| crystal | symmetry | system | theory | remark | charge-state transition level (0/−) referenced to the VBM [eV] |
|---|---|---|---|---|---|
| stannite copper magnesium tin selenide | - | Cu vacancy | ML-HSE06 | further charges may be stable | 0.06 |
| YSc₃O₆ | Ia-3, no. 206 | Mg substitutional on Y | ML-DD-RSH-CAM | further charges may be stable | 1.83 |
| AgMgVO₄ | Pnma, no. 62 | Li substitutional on Mg | ML-r2SCAN with HSE06 band edges | further charges may be stable | 0.82 |
| Sr₆CaZr(GaO₃)₆ | R-3, no. 148 | Nb substitutional on Zr | ML-r2SCAN with HSE06 band edges | further charges may be stable | 4.66 |
| BaZn₂As₂ | Pnma, no. 62 | C substitutional on As | ML-r2SCAN with HSE06 band edges | further charges may be stable | 0.00 |
| CuBSeS | Cc | N on S's site | ML-r2SCAN with HSE06 band edges | further charges may be stable | 0.09 |
| K₂Si₁₆Bi₃As₃ | P1, no. 1 | native As interstitial | ML-r2SCAN with HSE06 band edges | further charges may be stable | 0.56 |
| Ca₂SiSe₄ | Pnma, no. 62 | Co substitutional on Ca | ML-HSE06 | further charges may be stable | 2.54 |
| La₃ScO₆ | R-3, no. 148 | native La interstitial | ML-DD-RSH-CAM | further charges may be stable | 6.21 |
| BaCO₃ (barium carbonate) | Pnma, no. 62 | K substitutional on Ba | ML-r2SCAN with HSE06 band edges | further charges may be stable | 1.53 |
| Tb₃CuSnTe₇ | P6₃, no. 173 | antisite Cu on the Tb sublattice | ML-r2SCAN with HSE06 band edges | further charges may be stable; 4f levels left out | 0.15 |
| LaBiO₄ | C2/c, no. 15 | C substitutional on Bi | ML-r2SCAN with HSE06 band edges | further charges may be stable | 1.69 |
| ThMgAsN | P2₁/c, no. 14 | Li substitutional on Mg | ML-PBE0 | further charges may be stable | 0.01 |
| Ca2CdZn2S5 | I-4m2 | S vacancy | ML-r2SCAN+rVV10 with HSE06 band edges | further charges may be stable | 2.98 |
| BiSnSbO₆ | P-31c, no. 163 | C substitutional on Sb | ML-HSE06 | further charges may be stable | 0.46 |
| Ti₂Pt₂SnAl | Pm, no. 6 | Sn vacancy | ML-r2SCAN with HSE06 band edges | further charges may be stable | 0.63 |
| ZnGaON | Pca2₁, no. 29 | Li substitutional on Zn | ML-DD-RSH-CAM | further charges may be stable | 1.59 |
| YOF (yttrium oxyfluoride) | R-3m, no. 166 | O vacancy | ML-DD-RSH-CAM | further charges may be stable | 7.29 |
| Ag₃NbSe₂S₂ | Cmm2, no. 35 | As substitutional on S | ML-HSE06 | further charges may be stable | 0.82 |
| Bi₂ScS₄Br | C2/m, no. 12 | O substitutional on Br | ML-r2SCAN+rVV10 with HSE06 band edges | further charges may be stable | 0.14 |
| ZnNiP2O7 | P21/c | C on P's site | ML-r2SCAN | further charges may be stable | 1.71 |
| BaV₂O₆ (barium metavanadate) | Pbcn, no. 60 | antisite vanadium on the Ba sublattice | ML-r2SCAN with HSE06 band edges | further charges may be stable | 3.04 |
| K₃NbSe₄ | Pnma, no. 62 | C substitutional on Se | ML-HSE06 | further charges may be stable | 1.65 |
| Ba₂SeS | R-3m, no. 166 | N substitutional on Se | ML-r2SCAN+rVV10 with HSE06 band edges | further charges may be stable | 1.89 |